{"compound": "Fe4Zr5", "space_group": "R-3m", "system": "(11-20) surface", "method": "ML-DFT-r2SCAN", "E_vac − EF [eV]": 3.78}
{"compound": "(112̄0) rhombohedral Sc₄IrZn₂Al surface", "space_group": "No. 166", "method": "ML-DFT-r2SCAN", "surface energy per unit area [J/m2]": 1.46}
{"compound": "(0001) rhombohedral Pt₃CuGa₈ surface", "space_group": "No. 148", "method": "ML-r²SCAN+rVV10", "surface energy per unit area [J/m2]": 1.18}
{"compound": "monoclinic Zn₂CoSbO₆", "space_group": "No. 14", "method": "ML-DFT-r2SCAN", "electronic contribution to the dielectric constant": 5.81}